# Values estimated by a neural network for materials that may not exist (not calculations)

Calculations on La2Po3O9 (P63/m) (at 300 K) with ML-DFT (r2SCAN) yield an isotopically pure lattice thermal conductivity of 1.43 W/(m K).
Calculations on SnZnCaBa2P4 (Cmc21) (at 300 K) with ML-r2SCAN+rVV10 yield an isotopically pure lattice thermal conductivity of 2.40 W/(m K).
Calculations on Mg4Cd2Ge3Au6Se15 (P21) (temperature: 300) with ML-r2SCAN+rVV10 yield a mean lattice thermal conductivity with one isotope of each element at 300 K by the Boltzmann equation in r2SCAN of 0.55 W/(m K).
With ML-DFT (r2SCAN), we obtain for InCu2LaO5 (I4/mcm) (at 300 K) an isotopically pure lattice thermal conductivity of 3.3 W/(m K).
Calculations on TaInTl2S5 (Pc) (at 300 K) with ML-DFT (r2SCAN) yield an isotopically pure lattice thermal conductivity of 0.54 W/(m K).
Calculations on ordered Mg0.5Zn0.5CN2 (Fdd2) (temperature: 300) with ML-DFT (r2SCAN) yield a mean lattice thermal conductivity with one isotope of each element at 300 K by the Boltzmann equation in r2SCAN of 4.4 W/(m K).
With ML-DFT (r2SCAN), we obtain for Sn2Mg3Ge3P6 (I-43m) (at 300 K) an isotopically pure lattice thermal conductivity of 5.3 W/(m K).
Calculations on BaSnW2B4O12 (R-3) (temperature: 300) with ML-DFT (r2SCAN) yield a mean lattice thermal conductivity with one isotope of each element at 300 K by the Boltzmann equation in r2SCAN of 3.19 W/(m K).
Calculations on ordered Mg0.5Cd0.5BeTe2 (Pc) (at 300 K) with ML-r2SCAN+rVV10 yield an isotopically pure lattice thermal conductivity of 6.8 W/(m K).
Calculations on Ba3SrBi8Se16 (Imma) (temperature: 300) with ML-DFT (r2SCAN) yield a mean lattice thermal conductivity with one isotope of each element at 300 K by the Boltzmann equation in r2SCAN of 0.68 W/(m K).
With ML-r2SCAN+rVV10, we obtain for RbKSr2Sb2 (P-3m1) (at 300 K) an isotopically pure lattice thermal conductivity of 0.87 W/(m K).
With ML-DFT (r2SCAN), we obtain for Zn5Se4S (P3m1) a mean lattice thermal conductivity with one isotope of each element at 300 K by the Boltzmann equation in r2SCAN of 14.4 W/(m K).
Calculations on Ni3Co15Cd2O20 (R-3m) (at 300 K) with ML-r2SCAN+U yield an isotopically pure lattice thermal conductivity of 11.1 W/(m K).
With ML-DFT (r2SCAN), we obtain for CuAgSbO4 (P-31m) a mean lattice thermal conductivity with one isotope of each element at 300 K by the Boltzmann equation in r2SCAN of 3.5 W/(m K).
With ML-DFT (r2SCAN), we obtain for BiAl8As7 (Aea2) (at 300 K) an isotopically pure lattice thermal conductivity of 28.8 W/(m K).
With ML-DFT (r2SCAN), we obtain for Ga2MgHf9GeN16 (I-43m) (temperature: 300) a mean lattice thermal conductivity with one isotope of each element at 300 K by the Boltzmann equation in r2SCAN of 6.1 W/(m K).
With ML-DFT (r2SCAN), we obtain for Y3ScIn4Cu8O16 (R-3m) a mean lattice thermal conductivity with one isotope of each element at 300 K by the Boltzmann equation in r2SCAN of 11.2 W/(m K).
Calculations on GaLiGeSe4 (I-4) (temperature: 300) with ML-r2SCAN+rVV10 yield a mean lattice thermal conductivity with one isotope of each element at 300 K by the Boltzmann equation in r2SCAN of 5.1 W/(m K).
Calculations on Cu3LaS3 (R-3) (temperature: 300) with ML-DFT (r2SCAN) yield a mean lattice thermal conductivity with one isotope of each element at 300 K by the Boltzmann equation in r2SCAN of 1.27 W/(m K).
With ML-r2SCAN+rVV10, we obtain for Be3TeSe2 (Cmc21) (at 300 K) an isotopically pure lattice thermal conductivity of 53 W/(m K).
With ML-r2SCAN+rVV10, we obtain for Cu2SrGeSe4 (Ama2) (at 300 K) an isotopically pure lattice thermal conductivity of 1.28 W/(m K).
With ML-DFT (r2SCAN), we obtain for Al4CaNa2Si4O16 (Iba2) (at 300 K) an isotopically pure lattice thermal conductivity of 3.5 W/(m K).
Calculations on Al4MnMgSe8 (C2) (at 300 K) with ML-DFT (r2SCAN) yield an isotopically pure lattice thermal conductivity of 6.7 W/(m K).
With ML-r2SCAN+rVV10, we obtain for Al2MgGeP4 (Pmn21) (temperature: 300) a mean lattice thermal conductivity with one isotope of each element at 300 K by the Boltzmann equation in r2SCAN of 32.1 W/(m K).
With ML-DFT (r2SCAN), we obtain for Rb2PbP2O7 (C2/c) (at 300 K) an isotopically pure lattice thermal conductivity of 0.81 W/(m K).
Calculations on ordered BeGe0.5Sn0.5As2 (I-4) (at 300 K) with ML-DFT (r2SCAN) yield an isotopically pure lattice thermal conductivity of 31.4 W/(m K).
With ML-DFT (r2SCAN), we obtain for TaScZrLa2O9 (C2/c) (at 300 K) an isotopically pure lattice thermal conductivity of 2.86 W/(m K).
With ML-r2SCAN+rVV10, we obtain for ThRhSb (F-43m) (at 300 K) an isotopically pure lattice thermal conductivity of 4.1 W/(m K).
With ML-r2SCAN+rVV10, we obtain for ordered ZnSiAs1.5Sb0.5 (C2) (at 300 K) an isotopically pure lattice thermal conductivity of 16.8 W/(m K).
Calculations on SrThV2O8 (I-4m2) (at 300 K) with ML-DFT (r2SCAN) yield an isotopically pure lattice thermal conductivity of 4.8 W/(m K).
Calculations on LiZn5As3Se (Ibca) (temperature: 300) with ML-r2SCAN+rVV10 yield a mean lattice thermal conductivity with one isotope of each element at 300 K by the Boltzmann equation in r2SCAN of 1.26 W/(m K).
With ML-r2SCAN+rVV10, we obtain for chromium antimony trisulfide (Pnma) (at 300 K) an isotopically pure lattice thermal conductivity of 3.7 W/(m K).